Values estimated by a neural network

Zn–Si–Zr–O glass (15.8 at.% Zn, 13.5 at.% Si, 9.3 at.% Zr and 61.4 at.% O) by ML-r2SCAN (remark: a learned potential made the glass) => εs 11.3